Machine-learning estimates, not calculations

ML-predicted HSE06 predicts that the Mn_i defect directly beside a single H interstitial in monoclinic Ga2O3 (remark: shallow levels aren't counted) has a thermodynamic +4/+3 level above the valence band of 1.07 eV.

ML-predicted HSE06 predicts that substitutional bismuth on the silicon sublattice paired with interstitial sodium in diamond cubic Si (remark: shallow levels aren't counted) has a E(+1/0) − E_VBM of 0.95 eV.

surrogate HSE06 gives a nearest-neighbor pair of selenium replacing a sulfur atom and boron replacing a molybdenum atom in bulk 2H-MoS2 (remark: shallow levels aren't counted) a 0/-1 charge-state transition energy above the VBM of 0.21 eV.

ML-predicted HSE06 predicts that the P_Sc-V_Sc complex in bixbyite Sc2O3 (remark: shallow levels aren't counted) has a transition level above valence band (+2/-1) of 1.44 eV.

surrogate HSE06 predicts that the Li_Zr-W_Zr pair in monoclinic ZrO2 (space group P21/c) (remark: shallow levels aren't counted) has a location of ε(+1/-1) above the valence band edge of 1.28 eV.

ML-HSE06 gives one C atom in place of a host N atom with B occupying one Si site as its nearest neighbour in β-Si3N4 (space group P63/m) (remark: shallow levels aren't counted) a E(-1/-2) − E_VBM of 3.25 eV.

ML-estimated HSE06 predicts that a complex of substitutional Al on the Zn sublattice and interstitial Cr in wurtzite ZnO (remark: shallow levels aren't counted) has a +4/+3 ionization level above the VBM of 0.13 eV.

surrogate HSE06 predicts that a single Sc atom replacing Hf immediately neighbouring substitutional P on the Hf site in baddeleyite-type HfO2 (remark: shallow levels aren't counted) has a ε(+2/+1) above the valence band maximum of 0.31 eV.

ML-estimated HSE06 predicts that the Pd_C-Ni_i pair in 4H-SiC (remark: shallow levels aren't counted) has a ε(0/-1) − E_V of 2.03 eV.

ML-predicted HSE06 gives Li substituting for Sn and N at an interstitial site on neighbouring sites in rutile SnO2 (remark: shallow levels aren't counted) a transition level above valence band (+1/0) of 1.31 eV.

ML-HSE06 predicts that the Fe_Zn-Si_Zn pair in zinc-blende ZnTe (remark: shallow levels aren't counted) has a transition level above valence band (+2/0) of 1.22 eV.

ML-predicted HSE06 gives Ti at an In site beside I on the P site in zinc-blende InP (remark: shallow levels aren't counted) a transition level above valence band (+3/+2) of 0.15 eV.

ML-predicted HSE06 predicts that the Cl interstitial directly beside S on the O sublattice in rhombohedral LaAlO3 (remark: shallow levels aren't counted) has a 0/-1 level relative to the VBM of 3.26 eV.

estimated HSE06 predicts that a nearest-neighbor pair of a C atom at an interstitial site and P at a Si site in zircon, ZrSiO4 (remark: shallow levels aren't counted) has a -1/-2 thermodynamic level (from VBM) of 6.04 eV.

ML-predicted HSE06 gives substitutional oxygen on the nitrogen sublattice beside aluminum replacing a boron atom in bulk hexagonal BN (remark: shallow levels aren't counted) a +1/0 level relative to the VBM of 3.58 eV.

ML-estimated HSE06 predicts that S on O's site next to interstitial Mn in α-Al2O3 (remark: shallow levels aren't counted) has a transition level above valence band (0/-1) of 7.11 eV.

surrogate HSE06 gives a complex of the Sr_W substitutional defect and the La_W substitutional defect at nearest-neighbour separation in 2H-WSe2 (remark: shallow levels aren't counted) a thermodynamic -2/-3 level above the valence band of 1.33 eV.

ML-predicted HSE06 predicts that a complex of a single Cr interstitial and one C atom in place of a host Al atom at nearest-neighbour separation in wurtzite AlN (remark: shallow levels aren't counted) has a transition level above valence band (-2/-3) of 5.1 eV.

ML-HSE06 gives Fe in place of one Hf atom paired with W substituting for Hf in HfZrO4 (space group Pc) (an ordered alloy) (remark: shallow levels aren't counted) a +1/0 thermodynamic level (from VBM) of 2.95 eV.

ML-HSE06 predicts that Se substituting for O paired with a Si_Ti substitution in rutile TiO2 (remark: shallow levels aren't counted) has a +5/+4 charge-state transition energy above the VBM of 0.26 eV.

ML-HSE06 gives Zn at a site normally held by Ga in the first coordination shell of Si occupying one N site in wurtzite GaN (space group P63mc) (remark: shallow levels aren't counted) a transition level above valence band (+4/+2) of 0.92 eV.

ML-estimated HSE06 gives the 1NN complex of C on the Si sublattice with Pt occupying one Si site in SiGe, ordered as zinc blende (the real alloy is random) (remark: shallow levels aren't counted) a ε(+1/0) − E_V of 0.1 eV.

estimated HSE06 predicts that the first-neighbour pair formed by the F-on-O substitution and the La-on-Ge substitution in quartz-type GeO2 (remark: shallow levels aren't counted) has a E(+1/0) − E_VBM of 1.27 eV.

estimated HSE06 gives the K interstitial immediately neighbouring one K atom in an interstitial position in alpha-quartz SiO2 (space group P3221) (remark: shallow levels aren't counted) a position of the +2/0 level above the VBM of 5.05 eV.